We used a machine-learned model to estimate what the named method would give for every value below; these are not calculations or measurements. Some random noise has been added.

In ML-estimated HSE06, the total binding energy (neutral cluster relative to all its separate neutral parts, positive if bound) associated with the CP2V complex in silicon (Si) is 3.86 eV.
In the ML-estimated HSE06 description of the Pt_Ge–Mnᵢ pair in zinc-blende Si₀.₅Ge₀.₅ (an ordered alloy), the complex binding energy (energy released on pairing) for neutral defects is 1.9 eV.
Based on ML-estimated HSE06, the total binding energy (neutral cluster relative to all its separate neutral parts, positive if bound) for a vacancy with one Si and one As on neighbouring lattice sites in diamond-cubic Ge (Fd-3m) is estimated at about 1.47 eV.
For the N2V complex in α-germanium with interstitial C attached (remark: all defects neutral), the interstitial-to-cluster binding energy at the ML-estimated HSE06 level of theory is 3.38 eV.
With exchange and correlation described by ML-estimated HSE06, the binding energy of the complex (neutral defects, positive = bound) for the Au$_\text{i}$-Ta$_\text{i}$ associate in diamond cubic Si (Fd-3m, #227) is 1.26 eV.
We consider a defect pair of an interstitial B atom and an interstitial Mo atom in α-Ge, for which the ML-estimated HSE06 Eb (isolated defects minus complex) for neutral defects is about 2.0 eV.
The binding energy for neutral defects (positive = bound) that ML-estimated HSE06 assigns to Co on Ge's site next to interstitial Ni in diamond-cubic Ge (Fd-3m) is 1.3 eV.
Note on Mn$_\text{i}$–Ta$_\text{Si}$ in zinc-blende GeSi (an ordered alloy): pairing energy for neutral defects (energy cost of separating the pair) with ML-estimated HSE06 is 1.1 eV.
Estimated E_b (neutral defects, energy cost of separating the pair) for a substitutional F impurity next to a substitutional Zr impurity in diamond-cubic Ge (ML-estimated HSE06): 2.9 eV.
Note on a vanadium-on-Si substitution adjacent to the S interstitial in zinc-blende Si0.5Ge0.5 (ordered arrangement of the alloy atoms): pair binding energy for neutral defects (energy cost of separating the pair) with ML-estimated HSE06 is 2.23 eV.
The neutral-interstitial binding energy obtained with ML-estimated HSE06 for a single B3V defect in diamond cubic Si (Fd-3m) with a single H interstitial attached is about 2.8 eV.
For reference, the ML-estimated HSE06 pairing energy (neutral defects, isolated defects minus complex) for As_{Si}–Sn_{Ge} in zinc-blende SiGe (compositionally ordered alloy) is 0.71 eV.
[ML-estimated HSE06] The pairing energy (positive if bound) for neutral defects for a Pt$_{\mathrm{i}}$-Li$_{\mathrm{Ge}}$ pair in zinc-blende SiGe (F$\bar{4}$3m, no. 216, an ordered alloy) is about 4.54 eV.
